In place of calculations or measurements, all entries below give a machine-learned model's estimate of what the named method would yield. Some random noise has been added.

The relaxed separation energy per unit area that ML-predicted r2SCAN assigns to the platinum(111)/monoclinic tungsten trioxide-structured tungsten trioxide (001) interface with nitrogen at a coverage of 1/2 ML (remark: not checked against measurements) is about 0.0 J/m^2.
For a film of tantalum(110) on scheelite-structured YLF(101) with boron at a coverage of 0.83 ML at the interface (remark: not checked against measurements), the ML-predicted r2SCAN work of separation is 0.6 J/m^2.
The ML-predicted r2SCAN data give the work of separation (relaxed separated slabs minus the joined interface, per unit area, with the impurity on its preferred side) for an overlayer of gold(111) on zirconia(110) (polar orthorhombic hafnia type) with chlorine impurities at 1.1e15 cm⁻² at the buried interface (remark: not checked against measurements) as about 0.7 J/m^2.
In ML-predicted r²SCAN+rVV10, the work of separation (relaxed, with the impurity staying on whichever surface gives the lower energy) associated with anti-CdI2-structured tantalum hemicarbide (011̄2) covered first with 13.3 fluorine atoms per square nanometre and then with titanium aluminide (101) (remark: this method has passed no lab check, and failed one on pairs that react) is 1.3 J/m^2.
Applied to the gold(111)/Pd-terminated delafossite-structured PdCoO₂(0001) stack with 0.86 ML of sulfur between the layers (remark: not checked against measurements), ML-predicted r2SCAN gives the relaxed separation work (lower of the values for leaving the impurity on the film or on the substrate) as about 0.17 J/m^2.
At the ML-predicted r²SCAN+rVV10 level, the relaxed work of separation (impurity left on the energetically preferred surface) for the interface between titanium nitride (001) and Zr-terminated orthorhombic perovskite-structured strontium zirconate (010) containing 1/2 ML of boron (remark: this method failed a lab check: a work of adhesion's change between two substrates) is 1.6 J/m^2.
The ML-predicted r²SCAN+rVV10 number for the relaxed adhesion energy (work per area to split the interface, minimized over which surface keeps the impurity) of the palladium(001)/bixbyite-structured yttrium oxide (110) interface after the addition of oxygen at 2.5 atoms per nm² (remark: this method failed a lab check: a work of adhesion's change between two substrates) is about 1.6 J/m^2.
The ML-predicted r2SCAN functional places the relaxed work of adhesion for beryllium(0001) on Mo-terminated rhombohedral MoB2-structured molybdenum diboride (0001) with manganese at 0.57 monolayer coverage between them (remark: not checked against measurements) at 4.4 J/m^2.
The ML-predicted r2SCAN functional places the relaxed work of separation for copper(111) in contact with molybdite-structured molybdenum trioxide (100) across an interface containing boron at an areal density of 4.6 nm^-2 (remark: not checked against measurements) at about 1.3 J/m^2.
In the case of zirconia(101) (tetragonal zirconia type) covered first with fluorine at 1/3 monolayer coverage and then with niobium(110) (remark: this method failed a lab check: a work of adhesion's change between two substrates), the interfacial work of separation (both surfaces relaxed, impurity retained by the one that binds it more strongly) from ML-predicted r²SCAN+rVV10 is 1.2 J/m^2.
With ML-predicted r²SCAN+rVV10, the relaxed adhesion energy (work per area to split the interface, minimized over which surface keeps the impurity) for the beryllium(0001)/rutile-structured magnesium fluoride (101) boundary decorated with an amount of oxygen equivalent to 0.42 ML (remark: this method failed a lab check: a work of adhesion's change between two substrates) is 0.8 J/m^2.
For the nickel(111)/gallium oxide (0001) (corundum type) stack with an amount of phosphorus equivalent to 0.38 ML between the layers (remark: this method failed a lab check: a work of adhesion's change between two substrates), the relaxed separation work at the ML-predicted r²SCAN+rVV10 level of theory is 0.95 J/m^2.
Our ML-predicted r²SCAN+rVV10 estimate of the relaxed separation work (lower of the values for leaving the impurity on the film or on the substrate) for rhodium(111) in contact with olivine-structured beryllium aluminate (100) across an interface containing 1.3e15 atoms/cm² of aluminum (remark: this method failed a lab check: a work of adhesion's change between two substrates) is 1.7 J/m^2.
Using ML-predicted r2SCAN, we find that the relaxed work of separation (impurity left on the energetically preferred surface) for a layer of Al₃Sc(111) on a substrate of CrB-structured niobium monoboride (010) with carbon impurities at 1.3e15 cm⁻² sandwiched between them (remark: not checked against measurements) is 2.8 J/m^2.
For the relaxed separation work for the titanium nitride (001)/Ta-terminated 211 MAX-structured Ta₂AlC(0001) interface with silicon at a dose of 1.4e15 cm^-2 (remark: this method has passed no lab check, and failed one on pairs that react), the ML-predicted r²SCAN+rVV10 value is about 1.3 J/m^2.
ML-predicted r2SCAN | osmium(0001)/δ-MoN-structured molybdenum mononitride (101̄0) with 3.1 atoms/nm² of magnesium between film and substrate (remark: not checked against measurements) | relaxed work of separation (cost per unit area of detaching the film, with the impurity on the more favourable face) | about 0.9 J/m^2
Question: For a film of titanium aluminide (101) on CrB-structured tantalum monoboride (111) with an amount of oxygen equivalent to 0.71 ML at the interface (remark: this method has passed no lab check, and failed one on pairs that react), what is the interfacial work of separation in ML-predicted r²SCAN+rVV10? Answer: about 1.6 J/m^2.
